crystal & symmetry & theory & stiffness coefficient c44 [GPa] \\
\hline
Al4Au3Sr & P4/mmm & ML-r2SCAN meta-GGA & 42.3 \\
RuTiWZr & F-43m & ML-r2SCAN meta-GGA & 64.9 \\
Ac3S3Te & R-3 & ML-r2SCAN+rVV10 & 30.8 \\
In15Ni & P-6m2 & ML-r2SCAN meta-GGA & 8.8 \\